Estimates from a network trained on simulations for known or invented materials

compound & symmetry & system & method & result \\
\hline
monoclinic Ba$_6$In$_8$Te$_{14}$PdSe$_3$ & P2$_1$/c, no. 14 & at 300 kelvin & ML-r²SCAN & monoisotopic lattice thermal conductivity 0.38 W/(m K) \\
YVO3 & P312 & at 300 K & ML-r2SCAN+U & monoisotopic lattice thermal conductivity 6.0 W/(m K) \\
monoclinic Ge$_3$As$_2$P & C2/m, no. 12 & at 300 kelvin & ML-r²SCAN & monoisotopic lattice thermal conductivity 18.1 W/(m K) \\
PbAu2F8 & I-4 & at 300 K & ML-r²SCAN & monoisotopic lattice thermal conductivity 0.65 W/(m K) \\
monoclinic C$_2$H$_4$K$_2$N$_8$O$_2$ & P2$_1$/c, no. 14 & at 300 kelvin & ML-r²SCAN & monoisotopic lattice thermal conductivity 1.38 W/(m K) \\
trigonal InTiTaO$_6$ & P312, no. 149 & at 300 kelvin & ML-r²SCAN & monoisotopic lattice thermal conductivity 6.5 W/(m K) \\
monoclinic ordered CsGe$_{0.5}$Si$_{1.5}$P$_3$ & C2, no. 5 & temperature: 300 & ML-r²SCAN & isotropic average of the lattice thermal conductivity tensor at 300 K without isotopic disorder (phonon Boltzmann equation, r2SCAN meta-GGA) 2.16 W/(m K) \\
monoclinic KNaZrSe$_3$ & C2/c, no. 15 & - & ML-r²SCAN & isotropic average of the lattice thermal conductivity tensor at 300 K without isotopic disorder (phonon Boltzmann equation, r2SCAN meta-GGA) 0.86 W/(m K) \\
rhombohedral YIn$_2$N$_3$ & R3m, no. 160 & - & ML-r²SCAN & isotropic average of the lattice thermal conductivity tensor at 300 K without isotopic disorder (phonon Boltzmann equation, r2SCAN meta-GGA) 36 W/(m K) \\
MgAl2Te4 & I-42m & at 300 K & ML-r2SCAN+rVV10 & monoisotopic lattice thermal conductivity 7.9 W/(m K) \\
triclinic Ge$_4$O$_3$(SeO$_4$) & P1, no. 1 & - & ML-r²SCAN & isotropic average of the lattice thermal conductivity tensor at 300 K without isotopic disorder (phonon Boltzmann equation, r2SCAN meta-GGA) 2.08 W/(m K) \\
tetragonal ordered La$_2$Te$_{3.5}$Se$_{0.5}$Pb & I$\bar{4}$2d, no. 122 & at 300 kelvin & ML-r²SCAN & monoisotopic lattice thermal conductivity 0.62 W/(m K) \\